{"formula": "Rb2Sr2(CO3)3", "sg": "I213", "xc": "ML-DFT (r2SCAN)", "vibrational free energy (1000 K) [meV/atom]": -231}
{"formula": "BaAg2SiO4", "sg": "I-42m", "xc": "ML-DFT (r2SCAN)", "vibrational free energy (1000 K) [meV/atom]": -307}
{"formula": "EuCoNTe", "sg": "P63mc", "xc": "ML-DFT (r2SCAN)", "vibrational free energy (1000 K) [meV/atom]": -385}
{"formula": "HfTa(PO4)3", "sg": "R3c", "xc": "ML-DFT (r2SCAN)", "vibrational free energy (1000 K) [meV/atom]": -160}
{"formula": "CuFeCr4Se8", "sg": "F-43m", "xc": "ML-DFT (r2SCAN)", "vibrational free energy (1000 K) [meV/atom]": -377}
{"formula": "RbVOBr4", "sg": "C2", "xc": "ML-DFT (r2SCAN)", "vibrational free energy (1000 K) [meV/atom]": -463}
{"formula": "W3Ga", "sg": "Pm-3n", "xc": "ML-DFT (r2SCAN)", "vibrational free energy (1000 K) [meV/atom]": -378}
{"formula": "Mg2CrNbO6", "sg": "P63/mmc", "xc": "ML-r²SCAN+U", "vibrational free energy (1000 K) [meV/atom]": -173}
{"formula": "Ba5Ir3O12", "sg": "P-62m", "xc": "ML-DFT (r2SCAN)", "vibrational free energy (1000 K) [meV/atom]": -285}
{"formula": "KLuMgTe3", "sg": "Cmcm", "xc": "ML-r²SCAN+rVV10", "vibrational free energy (1000 K) [meV/atom]": -506}
{"formula": "FrIF6", "sg": "R-3", "xc": "ML-DFT (r2SCAN)", "vibrational free energy (1000 K) [meV/atom]": -417}
{"formula": "Eu7Br2F12", "sg": "P-6", "xc": "ML-DFT (r2SCAN)", "vibrational free energy (1000 K) [meV/atom]": -382}
{"formula": "Ba3Ca2Ga2C4", "sg": "Cm", "xc": "ML-DFT (r2SCAN)", "vibrational free energy (1000 K) [meV/atom]": -357}
{"formula": "GeH2 (germylene)", "sg": "C2221", "xc": "ML-r²SCAN+rVV10", "vibrational free energy (1000 K) [meV/atom]": -90}
{"formula": "TlScTe2", "sg": "R-3m", "xc": "ML-r²SCAN+rVV10", "vibrational free energy (1000 K) [meV/atom]": -541}
{"formula": "ZnSb32Ir7Pd24", "sg": "P2221", "xc": "ML-DFT (r2SCAN)", "vibrational free energy (1000 K) [meV/atom]": -460}
{"formula": "RuS2 (ruthenium disulfide)", "sg": "P63mc", "xc": "ML-r²SCAN+rVV10", "vibrational free energy (1000 K) [meV/atom]": -244}
{"formula": "SrPdAs3", "sg": "I4mm", "xc": "ML-DFT (r2SCAN)", "vibrational free energy (1000 K) [meV/atom]": -461}
{"formula": "YAsS", "sg": "Pnma", "xc": "ML-r²SCAN+rVV10", "vibrational free energy (1000 K) [meV/atom]": -364}
{"formula": "SrAu2S4", "sg": "R-3m", "xc": "ML-r²SCAN+rVV10", "vibrational free energy (1000 K) [meV/atom]": -402}
{"formula": "Ba3Hf2Te7", "sg": "I4/mmm", "xc": "ML-DFT (r2SCAN)", "vibrational free energy (1000 K) [meV/atom]": -572}
{"formula": "Ti(PO3)4", "sg": "P-1", "xc": "ML-r²SCAN+rVV10", "vibrational free energy (1000 K) [meV/atom]": -128}
{"formula": "PbGeO4", "sg": "R3m", "xc": "ML-DFT (r2SCAN)", "vibrational free energy (1000 K) [meV/atom]": -217}
{"formula": "H2Sb4O11", "sg": "R-3c", "xc": "ML-DFT (r2SCAN)", "vibrational free energy (1000 K) [meV/atom]": -137}
{"formula": "MgCdSe2", "sg": "I4mm", "xc": "ML-DFT (r2SCAN)", "vibrational free energy (1000 K) [meV/atom]": -451}
{"formula": "FeOCl", "sg": "Pmmn", "xc": "ML-r²SCAN+U+rVV10", "vibrational free energy (1000 K) [meV/atom]": -270}
{"formula": "SrCu2SiS4", "sg": "I-42m", "xc": "ML-DFT (r2SCAN)", "vibrational free energy (1000 K) [meV/atom]": -367}
{"formula": "TaPO2F14", "sg": "Amm2", "xc": "ML-r²SCAN+rVV10", "vibrational free energy (1000 K) [meV/atom]": -264}
{"formula": "Zn2In2Cu3SiO8", "sg": "C2/m", "xc": "ML-DFT (r2SCAN)", "vibrational free energy (1000 K) [meV/atom]": -250}
{"formula": "Ta5Al3Fe6Cu4Au2", "sg": "Fm-3m", "xc": "ML-DFT (r2SCAN)", "vibrational free energy (1000 K) [meV/atom]": -363}
{"formula": "Al7Ga7Bi2As16", "sg": "C2/c", "xc": "ML-DFT (r2SCAN)", "vibrational free energy (1000 K) [meV/atom]": -379}
{"formula": "Ga3NS3", "sg": "Cm", "xc": "ML-r²SCAN+rVV10", "vibrational free energy (1000 K) [meV/atom]": -284}